Surrogate-model predictions

Task: estimate the ML-HSE06 hybrid DFT result for a C-on-Zn substitution neighboring a Si-on-Zn substitution in zinc-blende ZnS.
Answer: binding energy of the complex (positive = bound) for Fermi level in the middle of the gap 0.7 eV

Q: What does ML-HSE06 hybrid DFT give for a La-on-Sc substitution neighboring a Sc vacancy defect in cubic scandium oxide [Ia-3]?
A: The binding energy of the complex (positive = bound) for Fermi level at the conduction band minimum is 0.42 eV.

Task: estimate the ML-HSE06 hybrid DFT result for a Cl-on-C substitution neighboring an O-on-C substitution in 4H-silicon carbide.
Answer: binding energy of the complex (positive = bound) for Cl_C^{0} + O_C^{0} ⇌ (Cl_C–O_C)^{0} 1.25 eV

Task: estimate the ML-estimated HSE06 hybrid DFT result for F on O's site next to Li on Cu's site in Cu2O [Pn-3m].
Answer: binding energy of the complex (positive = bound) for F_O^{1-} + Li_Cu^{0} ⇌ (F_O–Li_Cu)^{1-} 0.17 eV

Q: What does ML-HSE06 hybrid DFT give for N on O's site next to a vacancy of O in monoclinic HfO2 [P21/c]?
A: The binding energy of the complex (positive = bound) for N_O^{1-} + Vac_O^{0} ⇌ (N_O–Vac_O)^{1-} is 0.08 eV.

Q: What does ML-predicted HSE06 hybrid DFT give for a Cd-on-In substitution neighboring a Cu-on-In substitution in ZB indium phosphide?
A: The binding energy of the complex (positive = bound) for Cd_In^{1-} + Cu_In^{0} ⇌ (Cd_In–Cu_In)^{1-} is 0.15 eV.

Q: What does ML-predicted HSE06 hybrid DFT give for a Nb-on-Ga substitution neighboring a Re-on-Ga substitution in β-gallium oxide?
A: The binding energy of the complex (positive = bound) for Nb_Ga^{2+} + Re_Ga^{3+} ⇌ (Nb_Ga–Re_Ga)^{5+} is -1.85 eV.

Task: estimate the estimated HSE06 hybrid DFT result for an As-on-Zr substitution neighboring an O interstitial in monoclinic zirconia [P21/c].
Answer: binding energy of the complex (positive = bound) for As_Zr^{1+} + O_i^{2-} ⇌ (As_Zr–O_i)^{1-} 0.88 eV

Q: What does surrogate HSE06 hybrid DFT give for a Cd-on-Zn substitution neighboring a W-on-In substitution in IGZO (InGaZnO4) [P2/m] (ordered alloy)?
A: The binding energy of the complex (positive = bound) for neutral pair from neutral constituents is 0.05 eV.

Task: estimate the ML-predicted HSE06 hybrid DFT result for H at an interstitial site neighboring Na at an interstitial site in anatase titanium dioxide.
Answer: binding energy of the complex (positive = bound) for Fermi level at the host's own trapped hole's level -0.03 eV

Task: estimate the ML-estimated HSE06 hybrid DFT result for As on Sn's site next to Ta on Sn's site in alpha-SnO [P4/nmm].
Answer: binding energy of the complex (positive = bound) for Fermi level in the middle of the gap 0.12 eV

Task: estimate the ML-HSE06 hybrid DFT result for Sr on La's site next to interstitial C in hexagonal La2O3 [P-3m1].
Answer: binding energy of the complex (positive = bound) for Sr_La^{1-} + C_i^{4+} ⇌ (Sr_La–C_i)^{3+} 1 eV

Task: estimate the ML-predicted HSE06 hybrid DFT result for P on O's site next to Y on In's site in bixbyite In2O3 [Ia-3].
Answer: binding energy of the complex (positive = bound) for Fermi level at the conduction band minimum -0.44 eV

Q: What does ML-estimated HSE06 hybrid DFT give for a Mn-on-Hf substitution neighboring a Sc-on-Hf substitution in HZO (HfZrO4) [Pc] (ordered alloy)?
A: The binding energy of the complex (positive = bound) for Mn_Hf^{1+} + Sc_Hf^{1-} ⇌ (Mn_Hf–Sc_Hf)^{0} is 0.27 eV.

Q: What does ML-HSE06 hybrid DFT give for Se on O's site next to interstitial Cu in ceria (CeO2) [Fm-3m]?
A: The binding energy of the complex (positive = bound) for neutral pair from neutral constituents is 0.54 eV.

Task: estimate the estimated HSE06 hybrid DFT result for a N-on-As substitution neighboring Na at an interstitial site in cubic boron arsenide.
Answer: binding energy of the complex (positive = bound) for N_As^{0} + Na_i^{1+} ⇌ (N_As–Na_i)^{1+} 0.13 eV

Task: estimate the surrogate HSE06 hybrid DFT result for a B-on-N antisite neighboring a Zn-on-B substitution in hexagonal boron nitride.
Answer: binding energy of the complex (positive = bound) for neutral pair from neutral constituents 2.22 eV

Q: What does ML-HSE06 hybrid DFT give for As at a substitutional site neighboring Be at an interstitial site in diamond-cubic germanium [Fd-3m]?
A: The binding energy of the complex (positive = bound) for As_Ge^{1+} + Be_i^{0} ⇌ (As_Ge–Be_i)^{1+} is 0.42 eV.

Q: What does ML-estimated HSE06 hybrid DFT give for a Si vacancy defect neighboring Li at an interstitial site in zinc-blende SiGe (ordered alloy)?
A: The binding energy of the complex (positive = bound) for Vac_Si^{1-} + Li_i^{1+} ⇌ (Vac_Si–Li_i)^{0} is 0.8 eV.

Q: What does ML-HSE06 hybrid DFT give for In at a substitutional site neighboring O at an interstitial site in diamond (carbon)?
A: The binding energy of the complex (positive = bound) for neutral pair from neutral constituents is 1.83 eV.

Q: What does estimated HSE06 hybrid DFT give for Mg on Sn's site next to P on Sn's site in rutile SnO2 [P42/mnm]?
A: The binding energy of the complex (positive = bound) for Mg_Sn^{2-} + P_Sn^{1+} ⇌ (Mg_Sn–P_Sn)^{1-} is 1.22 eV.

Task: estimate the surrogate HSE06 hybrid DFT result for a Ba-on-Ge substitution neighboring Be at an interstitial site in quartz-type germanium dioxide.
Answer: binding energy of the complex (positive = bound) for Ba_Ge^{2-} + Be_i^{2+} ⇌ (Ba_Ge–Be_i)^{0} 3.57 eV

Q: What does estimated HSE06 hybrid DFT give for an Al-on-Si substitution neighboring a Si vacancy defect in α-quartz silica?
A: The binding energy of the complex (positive = bound) for neutral pair from neutral constituents is 1.82 eV.

Q: What does estimated HSE06 hybrid DFT give for a Fe-on-W substitution neighboring a Nb-on-W substitution in 2H-tungsten diselenide [P63/mmc]?
A: The binding energy of the complex (positive = bound) for Fe_W^{0} + Nb_W^{1-} ⇌ (Fe_W–Nb_W)^{1-} is -0.07 eV.